Estimated by a model fitted to DFT

crystal, space group, case, method, result
Y2O3, Ia-3, "-2 state of mobile interstitial S, bixbyite", estimated r2SCAN, migration energy 1.66 eV
β-Ga2O3, -, W_Ga-V_Ga pair carrying total charge -2, ML-r2SCAN, migration enthalpy 2.82 eV
C, -, "mobile interstitial Cl [0], diamond-cubic", ML-predicted r2SCAN, energy barrier for diffusion (excluding formation) 1.71 eV
SnO, P4/nmm, "Ti on interstitial sites in the +2 charge state, tetragonal", ML-predicted r2SCAN, energy barrier for diffusion (excluding formation) 1.05 eV
rock-salt MgO, -, vacancy-assisted Se on O sites (with V_O) carrying total charge 0, ML-predicted r2SCAN, long-range migration barrier 4.8 eV
silicon, -, interstitial Mg in the 0 charge state, ML-r2SCAN, migration barrier 1.22 eV
SiC, P63mc, "As migration by the vacancy mechanism, 4H, on C's site, paired with a vacancy of C, charge +2", surrogate HSE06, rate-limiting migration barrier 5.48 eV
BeO, P63mc, "C migration by the vacancy mechanism, wurtzite, on O's site, paired with a vacancy of O, charge -2", ML-r2SCAN, rate-limiting migration barrier 5.08 eV
ZrN, -, "S_N-V_N pair, rock-salt", surrogate r2SCAN, migration barrier 3.8 eV
zinc-blende CdTe, -, -3 state of Cu_Cd bound to a nearest-neighbour Cd vacancy, ML-estimated HSE06, migration barrier 1.19 eV
germanium, -, 0 state of the P interstitial, ML-estimated r2SCAN, migration barrier 0.36 eV
zinc-blende InP, -, "mobile interstitial Y, q = +3", ML-HSE06, migration barrier 1.63 eV
ZnSe, F-43m, "Fe(i)(+2), zinc-blende", surrogate r2SCAN, migration barrier 0.67 eV
GaP, F-43m, "Mn on the Ga site paired with a Ga vacancy in charge state +1, zinc-blende", ML-HSE06, migration barrier 2.39 eV
YF3, Pnma, "Zr migration by the interstitial mechanism, orthorhombic, charge +4", ML-HSE06, energy barrier for diffusion (excluding formation) 2.34 eV
W, Im-3m, "S_W–V_W pair, bcc", ML-estimated r2SCAN, migration barrier 1.94 eV
ZrO2, P21/c, "Ni(Zr) diffusing via V(Zr) carrying total charge +2, monoclinic", surrogate r2SCAN, migration barrier 2.84 eV
HfZrO4, -, "interstitial Ca atom, q = +2, ordered ferroelectric", estimated r2SCAN, migration energy 2.11 eV
Cu, -, "vacancy-mediated K_Cu (V_Cu partner), fcc", ML-estimated r2SCAN, migration energy 1.29 eV
LiTaO3, R3c, "S_i(+2), rhombohedral", ML-HSE06, migration enthalpy 1.46 eV
tetragonal SrTiO3, -, interstitial W atoms [+3], ML-HSE06, migration energy 2.41 eV
ZnTe, -, "+2 state of S_Te with a neighbouring V_Te, zinc-blende", estimated r2SCAN, migration barrier 1.47 eV
TaC, Fm-3m, "Mg migration by the vacancy mechanism, rock-salt, on Ta's site, paired with a vacancy of Ta", estimated r2SCAN, diffusion barrier 4.5 eV
Y3Al5O12, Ia-3d, "N interstitial, q = -3, garnet", ML-HSE06, diffusion barrier 1.52 eV